Estimates for ideal, clean interfaces

Calculations on P42/mnm TaO2(100) on Fm-3m PbS(111) with ML-estimated r2SCAN+rVV10 (remark: this method failed a lab check: work of separation) yield an ideal work of separation of 0.4 J/m².

Calculations on Pt(001) on a polar orthorhombic hafnia-type HfO2(110) substrate with ML-estimated r2SCAN+rVV10 (remark: this method failed a lab check: a work of adhesion's change between two substrates) yield an ideal work of separation of 1.79 J/m².

With ML-estimated r2SCAN+rVV10, we obtain for the rhombohedral KLaTe2(10-14)/orthorhombic AgCd2GaS4(100) interface an ideal work of separation of 0.88 J/m².

With ML-estimated r2SCAN+rVV10, we obtain for Ir(111) on a Sc2Si2O7(110) substrate (remark: this method failed a lab check: a work of adhesion's change between two substrates) an ideal work of separation of 0.96 J/m².